Machine-learning estimates for real and hypothetical materials (not simulated directly):

MoS2 (0001) [P63/mmc]/Y2O3 (110) [Ia-3] by ML-r2SCAN+rVV10 with HSE06 band edges => valence offset (film less substrate) 0.60 eV
RaIn4S7 in Pc, temperature: 300 by ML-r²SCAN => mean lattice thermal conductivity with one isotope of each element at 300 K by the Boltzmann equation in r2SCAN 0.42 W/(m K)
Ga2Ru in Fddd, substitutional palladium on the gallium site (Pd_Ga), in the growth that favours it most by ML-r2SCAN with HSE06 band edges (remark: further charges may be stable) => formation energy with Fermi level in mid gap 0.89 eV
ScCo in contact with β-Ga2O3 (010) by ML-r²SCAN => interface energy -1.94 J/m²
Zn3CuPt2 in P-3m1, (0001) surface plane by ML-r²SCAN => surface energy 1.25 J/m²
CoFe2InSr4O10 in P2 by ML-r2SCAN+U => bulk modulus 122 GPa
Pb5O4 in Pmmn by ML-r2SCAN+rVV10 => shear modulus 13.0 GPa
ZrRuSi on diamond(110) by ML-r2SCAN with HSE06 band edges (remark: this method failed a lab check) => electron barrier 4.33 eV
SrMg (110) [Pm-3m]/Ta5B6 (010) [Cmmm] junction by ML-r2SCAN+rVV10 (remark: this method failed a lab check) => work of separation 2.47 J/m²
glassy La2O3–Al2O3–HfO2 (41.1 mol% La2O3, 20.2 mol% Al2O3, 38.7 mol% HfO2) by ML-r2SCAN with HSE06's shift (remark: a learned potential made the glass; this method failed a lab check) => predicted Tauc gap 5.51 eV
P63/mmc Cr2AlC(0001) on R-3m GaGeTe(0001) by ML-r2SCAN+rVV10 with HSE06 band edges (remark: this method failed a lab check) => electron barrier 0.49 eV
ScY2CaSe4 in P2/m by ML-r²SCAN => plasma frequency 4.53 eV
HgSrTe2P4 in I-4 by ML-r2SCANh => static dielectric constant 20.8
InLaGe in Cmcm, (130) surface plane by ML-PBEsol => surface energy 0.80 J/m²
SnGeO in Cmcm by ML-r²SCAN => bulk modulus 45.4 GPa
Ni8CuCr8V in I4/mmm, (110) surface plane by ML-r²SCAN => surface energy 2.41 J/m²
CdAg2SiO2S2 in C2 by ML-HSE06 with spin-orbit coupling => predicted band gap 1.76 eV
K3Sb in Fm-3m, N on Sb's site by ML-r2SCAN+rVV10 with HSE06 band edges (remark: further charges may be stable) => transition level above valence band (+1/0) 0.81 eV
GaMn on amorphous HfO2 by ML-r²SCAN (remark: a learned potential made the glass; this method failed a lab check) => effective work function 3.97 eV
Co9Sc2Tm in R-3m, (02-21) surface plane by an ML model of the study of adsorption in HSE06+D4 (starting from r2SCAN's structures) => adsorption energy of S by HSE06+D4 -3.32 eV
Ru3Be/a-ZrO2 by ML-r²SCAN (remark: a learned potential made the glass; this method failed a lab check) => effective work function 4.37 eV
As3P9N20 in P21/c, (10-1) surface plane by ML-r²SCAN => ionization energy 6.14 eV
Sr10Sb2Se7 in C2/m, (31-5) surface plane by ML-r²SCAN => ionization energy 3.45 eV
AlGaP (Al content 62.5%)/Zn0.5Mg0.5S0.1875Se0.8125 heterojunction grown on GaP(110) by ML-HSE06 + spin-orbit coupling (remark: this method failed a lab check) => hole barrier from the first layer into the second 0.50 eV